Surrogate-model predictions for possibly hypothetical materials:

When Na2RhF8 [C2/m] is calculated with ML-PBEsol+U, the static permittivity is 5.8.
When Ba2Gd2Si4O13 [C2/c] is calculated with ML-r2SCAN and HSE06, the static permittivity is 10.
We ran ML-r2SCAN+U and HSE06 on TmAl3(BO3)4 [R32] and found that its static permittivity is 10.
We ran ML-r2SCAN+U and HSE06 on AlCrO3 [R-3] and found that its static permittivity is 10.